Learned estimates of DFT results for possibly hypothetical materials (not simulated directly):

ML-r2SCAN+rVV10 predicts that C8H18Cd2Cl4Br2O6 (P21/c) has a bulk modulus of 16 GPa.

ML-r2SCAN+rVV10 predicts that Cu2TeMg2 (C2) has a bulk modulus of 65 GPa.